Surrogate-model predictions

| crystal | space group | case | functional | remark | result |
|---|---|---|---|---|---|
| β-Si3N4 | P63/m | first-neighbour pair formed by substitutional Al on the Si site and the Na-on-Si substitution | ML-estimated HSE06 | - | neutral-state association energy 0.88 eV |
| ZnO | - | B_Zn–V_Zn complex carrying total charge -1, wurtzite | estimated HSE06 | - | diffusion barrier 2.1 eV |
| Al2O3 | - | S on interstitial sites in charge state 0, corundum | estimated r2SCAN | - | hopping barrier for long-range diffusion 1.52 eV |
| β-Ga2O3 | - | Ge_Ga-Cr_i complex | surrogate HSE06 | shallow levels aren't counted | +2/+1 level, VBM-referenced 3.28 eV |
| zinc-blende ZnS | - | W on the Zn site beside a Cl_S substitution | estimated HSE06 | - | energy gain upon Cl_S(+1) + W_Zn(0) → Cl_S–W_Zn(+1) 0.42 eV |
| zinc-blende AlAs | - | La on Al's site next to a vacancy of As | ML-estimated HSE06 | - | binding energy associated with La_Al(0) + v_As(0) → La_Al–v_As(0) 1.35 eV |
| hafnon (HfSiO4) | - | Sn_Hf substitutional defect with the Na-on-Si substitution as its nearest neighbour | surrogate HSE06 | shallow levels aren't counted | energy of the +1/0 transition above the valence band top 1.12 eV |
| quartz-type GeO2 | - | F on O's site next to Li on Ge's site | surrogate HSE06 | shallow levels aren't counted | ε(+2/+1) referenced to the valence band edge 0.61 eV |